Estimated by a model fitted to DFT

| Compound | Method | Work of separation per unit area [J/m^2] |
|---|---|---|
| BaZrO$_3$(110) grown on Li$_2$S(110) | estimated r2SCAN+rVV10 | 1.23 |
| I4/mmm Ba3In2O6(001) on F-43m ScPdSb(100) | estimated r2SCAN+rVV10 | 0.76 |